Estimated by a model fitted to DFT

compound; space group; system; functional; remark; result
monoclinic HfO2; P21/c; Br_O-Cr_i complex; ML-predicted HSE06; -; fixed-charge binding energy (q = -2) 0.66 eV
α-quartz SiO2; -; Na interstitial paired with an interstitial F atom at nearest-neighbour distance; ML-HSE06; shallow levels aren't counted; ε(+1/0) referenced to the valence band edge 0.89 eV